Machine-learning estimates, not calculations

## polar orthorhombic HfO₂ (space group Pca2₁), Feᵢ migration, charge state +2
ML-estimated DFT-HSE06 results
migration barrier: 2.76 eV

## 4H-SiC (space group P63mc), C on Si's site next to I on C's site
ML-estimated DFT-HSE06 results
remark: shallow levels aren't counted
transition level above valence band (+2/+1): 1.77 eV

## GaN, fluorine–gallium defect pair (F_N–Gaᵢ)
surrogate DFT-HSE06 results
binding energy (positive if they attract) (F_N(+2) + Ga_i(+3) → F_N–Ga_i(+5)): -2.47 eV